Rough figures, taken from calculations and perturbed at random

1. monoclinic HfO2, In occupying one Hf site with substitutional Sc on the Hf site as its nearest neighbour: approximate HSE06 (remark: the host may rearrange around In_Hf–Sc_Hf(+1)) thermodynamic +1/0 level above the valence band 0.11 eV
2. 4H-SiC (P63mc), first-neighbour pair formed by a single Al atom replacing Si and Mg substituting for Si: approximate HSE06 ε(0/-1) referenced to the valence band edge 0.52 eV
3. hexagonal GaN, substitutional S on the N sublattice next to a Sn_Ga substitution: approximate HSE06 (remark: at or just beyond a band edge in HSE06) thermodynamic charge transition level (+1/0) from the valence band 2.69 eV
4. α-quartz SiO2, nearest-neighbor pair of S substituting for O and a Mg atom occupying a Si site: approximate HSE06 (-1/-2) level measured from the valence band maximum 3.76 eV
5. Hf0.5Zr0.5O2 in hafnia's polar orthorhombic form, with Hf and Zr in alternate (001) planes, Sc occupying one Hf site as a nearest neighbour of a single O vacancy: approximate HSE06 ε(-1/-2) referenced to the valence band edge 5.34 eV
6. diamond, complex of Mg substituting for C and one P atom in place of a host C atom at nearest-neighbour separation: approximate HSE06 position of the 0/-1 level above the VBM 3.16 eV
7. silicon, 1NN complex of the Bi-on-Si substitution with Au on the Si sublattice: approximate HSE06 ε(+1/0) referenced to the valence band edge 0.27 eV
8. zinc-blende GaAs, zinc replacing a gallium atom paired with zinc replacing a gallium atom: approximate HSE06 -1/-2 charge-state transition energy above the VBM 0.83 eV
9. rhombohedral LaAlO3 (R-3c), nearest-neighbor pair of N at an O site and substitutional F on the O sublattice: approximate HSE06 (remark: the host may rearrange around F_O–N_O(+3)) transition level for +4/+3 relative to the VBM 0.43 eV
10. anatase TiO2, Y occupying one Ti site directly beside the H_i defect: approximate HSE06 transition level above valence band (+1/0) 0.9 eV
11. beta-Ga2O3 (C2/m), Sn-on-Ga substitution as a nearest neighbour of S occupying one O site: approximate HSE06 (remark: S_O–Sn_Ga(+5) may not be converged) ε(+5/+3) referenced to the valence band edge 0.73 eV
12. wurtzite AlN (P63mc), single N vacancy as a nearest neighbour of substitutional C on the N site: approximate HSE06 transition level above valence band (0/-1) 4.45 eV
13. MgO (Fm-3m), Mg vacancy and the Ti_Mg substitutional defect side by side: approximate HSE06 -1/-2 level relative to the VBM 6.28 eV
14. alpha-Al2O3 (R-3c), C on O's site next to interstitial Cu: approximate HSE06 (remark: C_O–Cu_i(+7) may not be converged; C_O–Cu_i(+5) can rearrange into a lower defect; C_O–Cu_i(+5) may not be converged; the host may rearrange around C_O–Cu_i(+5); the host may rearrange around C_O–Cu_i(+7); a level of C_O–Cu_i may be missing) transition level above valence band (+7/+5) 0.54 eV
15. rutile SnO2, V_O vacancy: approximate HSE06 E(+1/0) − E_VBM 2.13 eV
16. cubic Y2O3 (Ia-3), first-neighbour pair formed by one Ge atom in place of a host Y atom and Al at a site normally held by Y: approximate HSE06 (remark: the host may rearrange around Al_Y–Ge_Y(+3)) +3/+2 charge-state transition energy above the VBM 0.22 eV
17. 2H-WSe2, nearest-neighbor pair of rhenium substituting for tungsten and nitrogen at a selenium site: approximate HSE06 (remark: at or just beyond a band edge in HSE06) location of ε(+1/0) above the valence band edge -0.07 eV
18. sphalerite ZnTe, complex of N replacing a Te atom and a missing Te atom: approximate HSE06 (remark: the host may rearrange around N_Te–v_Te(-1); N_Te–v_Te can rearrange into a lower defect) +1/-1 level, VBM-referenced 2.02 eV